Machine-learning estimates for known or invented materials (not calculations)

Formula; Space group; Case; Functional; Remark; Result
Cu2MgSiO5; C2/m; at 300 K; ML-r²SCAN+U; -; isotopically pure κ_ph 5.2 W/mK
trigonal SiO2(10-10)/LaSF(101) junction, fit 3; -; -; ML-r²SCAN+rVV10 with HSE06 band edges; -; barrier height for holes going from SiO2 to LaSF -2.49 eV
glassy LaGeSiSb (atomic ratio La:Ge:Si:Sb = 75:8:9:8); -; -; ML-r²SCAN with HSE06's shift; "a learned potential made the glass; this method failed a lab check"; predicted Tauc band gap 2.15 eV
Lu3Zn on amorphous Al2O3 with 4.5 O/nm² between them; -; -; ML-DFT (r2SCAN); "a learned potential made the glass; this method failed a lab check"; eWF 3.32 eV
Mg4Ta5C8; Immm, No. 71; (0 0 1) surface; ML-DFT (r2SCAN); -; vacuum work function 3.46 eV
Hf–Al–Y–Sc–O glass (15.8 at.% Hf, 8.5 at.% Al, 7.7 at.% Y, 4.8 at.% Sc and 63.2 at.% O); -; -; ML-r²SCAN with HSE06's shift; "a learned potential made the glass; this method failed a lab check"; predicted Tauc band gap 5.61 eV
SiC(100) [F-43m]/Y3GaO6(110) junction; -; -; ML-r²SCAN+rVV10 with HSE06 band edges; -; barrier height for holes going from SiC to Y3GaO6 2.35 eV
Si–B–Mg–O–N glass (29.3 at.% Si, 5.6 at.% B, 2.2 at.% Mg, 50.3 at.% O and 12.6 at.% N); -; -; ML-r²SCAN+rVV10; a learned potential made the glass; density 2.36 g/cc
junction between Al0.4375Ga0.5625As0.4375P0.5625 and MgS, (001) orientation, at the in-plane lattice constant of GaAs; -; -; ML-HSE06 + SOC; this method failed a lab check; barrier height for holes going from Al0.4375Ga0.5625As0.4375P0.5625 to MgS 2.28 eV
H in Ni at 700 K; -; -; ML-DFT (r2SCAN); -; Gibbs energy of GB segregation -0.27 eV
Ba2Rh3Sc; Fmmm; -; ML-DFT (r2SCAN); -; bulk modulus B 56 GPa
Y4Ta12O35Se; Cm, No. 8; -; ML-hybrid DFT (HSE06); -; predicted band gap 2.67 eV
AcLaBr4Cl2; P-1; -; ML-r²SCAN+rVV10; -; average LTC at 300 K excluding isotope scattering, from r2SCAN Boltzmann transport calculations 0.78 W/mK
TlGe2GaBi4; I222, No. 23; -; ML-hybrid DFT (HSE06); -; ΔH_f 0.12 eV/atom
Y7HoIn7BiO24; I41/a, No. 88; -; ML-DFT (r2SCAN); -; electronic dielectric constant 4.41
TiSi2(010) [Cmcm] on top of c-BN(100); -; -; ML-r²SCAN+rVV10 with HSE06 band edges; this method failed a lab check; φ_Bn 3.05 eV
BaHgRu3PtRh; P4/nmm, No. 129; -; ML-DFT (r2SCAN); -; predicted band gap 0.00 eV
a-HfSiO4 covered by Fe3Sn; -; -; ML-DFT (r2SCAN); "a learned potential made the glass; this method failed a lab check"; eWF 4.65 eV
Ba2CaAl; Pnna; -; ML-DFT (r2SCAN); -; plasma frequency 1.47 eV
Ag3Mg8Ga; P3m1; (10-10) surface; ML-DFT-PBEsol; -; E_surf 0.84 J/m2
ordered Hf0.4Zr0.6Si2; Pmm2, No. 25; -; ML-DFT (r2SCAN); -; plasma frequency 3.55 eV
C10H4Cl5NO2S; P-1, No. 2; -; ML-r²SCAN+rVV10; -; predicted band gap 2.93 eV
LiEuAsSe3; I4/mmm, No. 139; (1 0 1) surface; ML-r²SCAN+rVV10; -; E_surf 0.44 J/m2
Ca2RhF7; P21/c; (100) surface, from the bulk band edges; ML-DFT (r2SCAN); -; IP 6.61 eV